# Estimates from a network trained on simulations for possibly hypothetical materials (not first-principles results)

[ML-r²SCAN] ZnFe3Cu2GeIr9 [#70]: plasma frequency = 3.0 eV
[ML-r²SCAN] FeCoSb6 [#12]: plasma frequency = 1.0 eV
[ML-r²SCAN] KPt6TlB2 [#191]: plasma frequency = 4.1 eV
[ML-r²SCAN] Co2CuGe3 [#123]: plasma frequency = 4.8 eV
[ML-r2SCAN, from the Fermi surface] Sr2Sn3PRu2Pt2 [P-3]: mean plasma frequency = 3.2 eV
[ML-r²SCAN] MnPtCu [#47]: plasma frequency = 4.2 eV
[an ML model of the bands' velocities (r2SCAN, with PBEsol's spin-orbit correction)] Zn2Fe3Ge2Pd3 [#47]: plasma energy in r2SCAN = 3.1 eV
[ML-r²SCAN] GdSc4Fe5 [P4/m]: plasma frequency = 3.0 eV
[ML-r²SCAN] Nb2GaRu [#227]: plasma frequency = 2.8 eV
[ML-r²SCAN] SrInGa2CoPd9 [#160]: plasma frequency = 3.2 eV
[ML-r²SCAN] YMgCo2Ga2 [P4mm]: plasma frequency = 2.6 eV
[ML-r²SCAN] Zr3TaO [#221]: plasma frequency = 4.8 eV
[ML-r²SCAN] La2Co2Pd [#65]: plasma frequency = 2.4 eV
[ML-r2SCAN+rVV10] Ce3EuO4Br4 [#99]: plasma frequency = 0.3 eV
[ML-r²SCAN] CrNi5Ir6 [#12]: plasma frequency = 4.5 eV
[ML-r²SCAN] Pt6Mn5 [#176]: plasma frequency = 2.6 eV